Estimated by a model fitted to DFT

With surrogate HSE06, we obtain for Si on the O site beside As on the O site in α-Al2O3 a binding energy of the neutral pair of 2.64 eV. With estimated HSE06, we obtain for Re on the B site paired with a Cu interstitial in c-BN a complex binding energy with E_F at the valence band's top of -2.07 eV. Calculations on the Be_i defect directly beside the Hf-on-In substitution in bixbyite In2O3 (Ia-3) with ML-estimated HSE06 yield a Fermi-level-dependent binding energy at the conduction band's bottom of -0.73 eV. Calculations on P at a Zn site paired with Si substituting for Zn in ZnTe (F-43m) with ML-HSE06 yield a Fermi-level-dependent binding energy at the valence band's top of -0.35 eV. Calculations on the Ga-on-Si substitution directly beside Mg occupying one Si site in beta-Si3N4 with surrogate HSE06 yield a binding energy (positive if they attract) (Ga_Si(-1) + Mg_Si(-2) → Ga_Si–Mg_Si(-3)) of -1.4 eV. With surrogate HSE06, we obtain for the C_Ga-Ga_i pair in wurtzite GaN a binding energy (Fermi level at the valence band's top) of 1 eV. Calculations on the Mg-on-Hf substitution with the O_i defect as its nearest neighbour in polar orthorhombic HfO2 with surrogate HSE06 yield a charge-conserving binding energy for Mg_Hf(-2) + O_i(0) → Mg_Hf–O_i(-2) of 0.54 eV. Calculations on a Cu interstitial paired with an O_i interstitial in diamond cubic Si with estimated HSE06 yield a binding energy with pair and constituents neutral of 0.24 eV. With ML-HSE06, we obtain for interstitial Co immediately neighbouring the Zn_Ga substitutional defect in 3C-GaP a complex binding energy for total charge -1 of 0.22 eV. Calculations on the nearest-neighbour configuration of the C vacancy and substitutional As on the Si site in 3C-SiC (F-43m) with surrogate HSE06 yield a binding energy (positive if they attract) (Fermi level at mid-gap) of 0.08 eV. With surrogate HSE06, we obtain for Re on Al's site next to Ti on Al's site in rhombohedral perovskite LaAlO3 a binding energy of the neutral pair of 0.26 eV. Calculations on a complex of the V_Hf defect and substitutional I on the O site at nearest-neighbour separation in HfZrO4 (Pc) (an ordered alloy) with estimated HSE06 yield a binding energy for E_F pinned at mid-gap of 3.01 eV.